The numbers that follow are not calculations or measurements: all are machine-learned estimates of what the specified method would give. Some random noise has been added.

ML-HSE06 puts the pair binding energy (> 0 is attractive) for neutral pair from neutral constituents for a carbon–zinc defect pair (CGe–ZnGe) in zinc-blende SiGe (an ordered alloy) at 0.0 eV.
Result for an extra manganese atom between lattice sites at the boundary between silicon(111) and a film of titanium digermanide (C54) (remark: an idealized interface), ML-r²SCAN level, interfacial dopant segregation energy: -1.90 eV.
Result for an extra fluorine atom between lattice sites sitting between the chromium film and the silicon(100) surface (remark: an idealized interface), ML-r²SCAN level, segregation energy (minimum dopant energy over interface sites minus its energy within the semiconductor): about -1.1 eV.
The value we adopt for the ML-r²SCAN interfacial segregation energy of interstitial hydrogen in the interfacial region of lutetium/silicon(110) (remark: an idealized interface) is -1.6 eV.
System: a vacancy of Zr next to Li on Si's site in ZrSiO4 (I41/amd); functional: ML-HSE06; binding energy (positive if they attract) (between neutral defects): 2.17 eV.
Property: binding energy (positive if they attract) (between neutral defects); system: Mg on Ge's site next to Zr on Ge's site in zinc-blende SiGe (F-43m, an ordered alloy); ML-HSE06 value: about 1.5 eV.
We report the ML-r²SCAN relaxed separation work (lower of the values for leaving the impurity on the film or on the substrate) for an interface holding 6.8 boron atoms per square nanometre between niobium(110) and titanium nitride (110) (rock salt type) (remark: not checked against measurements) as 4.1 J/m^2.
Property: binding energy of the complex for neutral pair from neutral constituents (isolated defects minus complex); system: a manganese-for-germanium substitution next to a tantalum-for-silicon substitution (Mn_{Ge}–Ta_{Si}) in zinc-blende Si0.5Ge0.5 (F-43m, ordered alloy); ML-HSE06 value: 2.37 eV.
For a pair made of a Pt interstitial and a Na interstitial in diamond-cubic Ge (Fd-3m, No. 227), the pairing energy for neutral pair from neutral constituents (positive if bound) at the ML-HSE06 level of theory is about 1.1 eV.
According to ML-HSE06, the E$_{b}$ (neutral pair from neutral constituents, positive means attraction) for a defect pair of Pd in an interstitial position and a vacant As site in cubic AsGa equals about 3.27 eV.
Entry for vanadium substituting for Ge complexed with vanadium substituting for Ge in zinc-blende Si₀.₅Ge₀.₅ (an ordered alloy): ML-HSE06 E_b (positive if bound) for neutral defects = about 0.70 eV.
In ML-HSE06, the binding energy of the complex (positive means attraction) for neutral defects associated with a vacancy of Si next to Ru on Ge's site in zinc-blende SiGe (F-43m, an ordered alloy) is about 1.56 eV.
At the ML-HSE06 level, the pair binding energy for neutral pair from neutral constituents (energy released on pairing) for Mg on B's site next to interstitial Cu in h-BN (P63/mmc) is about 5.72 eV.
